Surrogate-model predictions

We ran surrogate HSE06 on the nearest-neighbour pair of a single Cr atom replacing Si and one N atom in an interstitial position in 4H-SiC (P63mc) and found that its pair binding energy (Cr_Si(+1) + N_i(+1) → Cr_Si–N_i(+2)) is 0.69 eV. We ran ML-HSE06 on the first-neighbour pair formed by the H interstitial and an extra Co atom between lattice sites in monoclinic HfO2 and found that its neutral binding energy is 2.18 eV.